Machine-learning estimates, not calculations

Calculations on the cubic Co<sub>2</sub>MnAl(100)/orthorhombic LaOS(201) interface with ML-predicted r2SCAN+rVV10 (remark: this method failed a lab check: work of separation) yield an ideal work of separation (W<sub>sep</sub>) of 1.86 J m⁻².

Calculations on the tetragonal GeO<sub>2</sub>(110)/orthorhombic FeSe<sub>2</sub>(001) interface with ML-predicted r2SCAN+rVV10 yield an ideal work of separation (W<sub>sep</sub>) of 0.44 J m⁻².